Estimated by a model fitted to DFT

When Fm-3m PbSe(111) on P63/mmc SrAgP(10-12) is calculated with surrogate r²SCAN+rVV10, the W_sep is 0.75 J m⁻².
When rhombohedral CrI₃(0001) on a trigonal MgAl₂C₂(0001) substrate is calculated with surrogate r²SCAN+rVV10, the W_sep is 0.48 J m⁻².
We ran surrogate r²SCAN+rVV10 on cubic CdTe(100) on a cubic KTaO₃(100) substrate and found that its W_sep is 0.36 J m⁻².
We ran surrogate r²SCAN+rVV10 on rhombohedral RbErS₂(0001) on a cubic Rb₂O(111) substrate and found that its W_sep is 0.59 J m⁻².